Approximate values from a learned model for real and hypothetical materials (not calculations):

compound, symmetry, case, theory, remark, result
MgPb2GeN4, #2, -, ML-HSE06+D3, -, estimated E_g 1.3 eV
a-SiO2/a-HfO2 interface with Lu–Th oxide interlayer (cation ratio 50:50), -, -, ML-DFT (r2SCAN), a learned potential made the glass; this method failed a lab check; the HfO2 is largely crystalline, V_t shift -0.29 V
Si0.62Ta0.32Sc0.06O2.13 glass, -, -, ML-hybrid DFT (HSE06), a learned potential made the glass, estimated energy gap including band tails 5.2 eV
(103)-oriented CeRuRh surface, #74, -, ML-DFT (r2SCAN), -, work function φ 3.3 eV
Mo9Ni7P6, #2, -, ML-DFT (r2SCAN), -, estimated E_g 0.0 eV
hexagonal ScB2(10-11) grown on rhombohedral Fe2O3(10-11), -, -, ML-r²SCAN+rVV10, this method failed a lab check, ideal work of separation 3.0 J/m²
Nb5O9, P-1, -, ML-r²SCAN+U, without LO-TO splitting, ω_max(Γ) 744 cm-1
BaAg2SnTe3Se, P1, -, ML-hybrid DFT (HSE06), -, estimated E_g 0.6 eV
glassy Mo0.71Ta0.25Si0.04, -, -, ML-DFT (r2SCAN), a learned potential made the glass; the modulus is about 15% above a fully relaxed glass's, Young's modulus 167 GPa
ordered AlSb0.25As0.75, #215, As_i defect, ML-r²SCAN+rVV10 with HSE06 band edges, further charges may be stable, trap level E_t − E_v (−1/0) 1.0 eV
NiPd4Cu5, #123, -, ML-DFT (r2SCAN), -, G-modulus 53 GPa
"Pa-3 CuS2(110) on Fm-3m LiH(100), fit 2", -, -, ML-r²SCAN+rVV10 with HSE06 band edges, this method failed a lab check, Schottky barrier to the conduction band 3.5 eV
(101)-oriented CaMnSb3 surface, #57, -, ML-RPBE, -, E_ads of OOH (RPBE) 2.5 eV
Cs2TeSe4, C2/m, -, ML-r²SCAN+rVV10, -, compression modulus 20 GPa
Bi3Al5S12, #12, H_S defect, ML-hybrid DFT (HSE06), further charges may be stable, trap level E_t − E_v (0/+1) 2.0 eV
amorphous Nb60Ti40 oxide, -, -, ML-r²SCAN+rVV10, a learned potential made the glass, energy of formation from the elements -3.0 eV/atom